Task: estimate the ML-r²SCAN+U result for Ca₂₉Ti₇Nb₂O₄₁ (C2).
Answer: modulus of elasticity in tension 193 GPa

Q: What does ML-r2SCAN meta-GGA give for Y₂NiMgO (P4/mmm)?
A: The Re(ε) at 633 nm is 0.2.

Task: estimate the ML-r²SCAN + spin-orbit coupling result for Y₃In₂Co₃Se₉S₃ (Cc).
Answer: k-linear conduction-band spin-splitting coefficient 0.0934 eV Å

Q: What does ML-r²SCAN+U and PBEsol+U give for CeCdSbO (P4/nmm)?
A: The vibrational part of the static dielectric constant is 22.2.

Task: estimate the ML-r2SCAN meta-GGA result for CrTi5P (P4/mmm).
Answer: volume magnetization μ_0M 0.033 T

Task: estimate the ML-r2SCAN meta-GGA result for Os₃Nb₃Ag (P-1).
Answer: atomisation energy per atom including spin-orbit effects 6.50 eV/atom

Task: estimate the ML-r²SCAN+U result for Sc₂VMoO₆ (R3) (at 300 K).
Answer: lattice contribution to the thermal diffusivity 4.9 mm²/s

Q: What does ML-r²SCAN+U give for SrZnMn(PO4)2 (P-1)?
A: The high-frequency edge of the phonon DOS is 1176 cm-1.

Q: What does ML-r²SCAN with HSE06 band edges give for HfZn2 on c-BN(001) (remark: this method failed a lab check)?
A: The p-type Schottky barrier height is 2.68 eV.

Task: estimate the ML-r2SCAN meta-GGA result for TiTaMo (Cm).
Answer: imaginary part of the interband dielectric function at 1 eV 46.9

Q: What does ML-r2SCAN meta-GGA give for Pd₃Zn₅ (P-1)?
A: The cohesive energy is 2.90 eV/atom.

Q: What does ML-r²SCAN+rVV10 give for MgAuSe₄ (C2/m)?
A: The wavelength of the reflectance dip is 453 nm.

Q: What does ML-r²SCAN+rVV10 give for La₂PdBi₃ (Pmm2)?
A: The C12 is 48 GPa.

Q: What does ML-r2SCAN meta-GGA give for V4SnGeN2 (P-6m2)?
A: The Debye temperature is 460 K.

Task: estimate the ML-HSE06 hybrid DFT result for Sr₂Ca₆ZrSn₃Se₁₆ (Pbam).
Answer: estimated electronic band gap E_g with SOC included 1.29 eV

Q: What does ML-r²SCAN+rVV10 shifted to the HSE06 gap give for Ba₃Tl₃SbSe₁₃ (P-1)?
A: The estimated absorption onset energy minus bandgap is 0.154 eV.

Q: What does ML-r2SCAN meta-GGA give for Y₆GaRh₅ (Immm)?
A: The C12 is 85 GPa.

Task: estimate the ML-r²SCAN+U and HSE06 result for LiNiBO₃ (P-6).
Answer: max. coupling kt² 0.61 %

Q: What does ML-r2SCAN meta-GGA give for Ag5Au4Fe (C2/m)?
A: The unscreened free-carrier plasma energy ħω_p is 5.78 eV.

Task: estimate the ML-r2SCAN meta-GGA result for ScPd₄La₃ (R-3m).
Answer: imaginary part of the interband dielectric function at 0.5 eV 47

Task: estimate the ML-r2SCAN meta-GGA result for Hf₄V₂Al₅ (P2₁/m).
Answer: imaginary part of the interband dielectric function at 1.25 eV 31.5

Task: estimate the ML-r²SCAN with HSE06 band edges result for indium substituting for cadmium (In_Cd) in Cd(HF)(AsF₆)₂ (P2₁/c) (in the growth that favours it most) (remark: further charges may be stable).
Answer: formation energy (charge +1, Fermi level at VBM) -4.03 eV

Q: What does ML-HSE06 hybrid DFT give for interstitial hydrogen (Hᵢ) in EuC₂O₄ (Pmna) (remark: further charges may be stable)?
A: The transition level ε(0/−) measured down from the CBM is 0.77 eV.

Q: What does ML-r²SCAN+rVV10 give for NiSn₃ (Pnma)?
A: The arithmetic mean of the phonon frequencies is 117 cm-1.

Q: What does ML-r²SCAN + spin-orbit coupling give for KSb₃O₄Cl₂ (Amm2)?
A: The magnitude of the valence-band spin splitting is 3.14 meV.

Task: estimate the ML-r²SCAN with HSE06 band edges result for a lead vacancy (V_Pb) in half-Heusler ScAuPb (remark: further charges may be stable).
Answer: transition level ε(0/−) measured down from the CBM 0.14 eV

Q: What does ML-r²SCAN+rVV10 and r²SCAN give for Mg₂SeS (R3m)?
A: The m_pol (holes) is 2.06 m0.

Q: What does ML-r²SCAN+rVV10 shifted to the HSE06 gap give for Cs2RbYbCl6 (Fm-3m)?
A: The ideal solar cell efficiency η (thickness L = 0.5 μm, direct absorption) is 0.4 %.

Q: What does ML-r2SCAN meta-GGA give for Sr₂MgSi₂O₇ (P2₁/c)?
A: The estimated E_g (direct) is 5.39 eV.

Q: What does ML-r2SCAN meta-GGA give for GaSbF₆ (R-3)?
A: The vibrational part of the static dielectric constant is 11.0.

Task: estimate the ML-r²SCAN with HSE06 band edges result for interstitial hydrogen (Hᵢ) in MgZn₇O₈ (Cm) (remark: further charges may be stable).
Answer: transition level ε(+/0) measured down from the CBM 0.02 eV

Task: estimate the ML-r2SCAN meta-GGA result for RbY₂ScAl₂As₂O₁₃ (C2).
Answer: estimated volume deformation potential of the band gap a_V -5.80 eV